Machine-learning estimates, not calculations

| Formula | Functional | Remark | Separation work [J m⁻²] |
|---|---|---|---|
| rhombohedral Al₄C₃(0001)/δ-ZnCl₂(110) interface | ML-r²SCAN+rVV10 | - | 0.48 |
| cubic Mo₃Ga(111)/zircon-type TbVO₄(100) interface | ML-r²SCAN+rVV10 | this method failed a lab check: work of separation | 1.9 |
| MAX-phase Ti₂GaN(0001)/rhombohedral RbLuS₂(0001) interface | ML-r²SCAN+rVV10 | this method failed a lab check: work of separation | 0.32 |
| Fm-3m Ag(111) on Pnma Ni3B(001) | ML-r²SCAN+rVV10 | - | 2.76 |
| tetragonal Hf₅Te₄(110)/spinel MgIn₂S₄(100) interface | ML-r²SCAN+rVV10 | this method failed a lab check: work of separation | 1 |
| hexagonal ZrB₂(0001)/tetragonal Ta₂Si(101) interface | ML-r²SCAN+rVV10 | - | 5.14 |
| CsCl-type NdZn(110)/monoclinic Pd₇Se₂(101̄) interface | ML-r²SCAN+rVV10 | - | 3.18 |
| Mn5Si3-type Y₅Si₃(0001)/hexagonal Sr(101̄0) interface | ML-r²SCAN+rVV10 | - | 1.39 |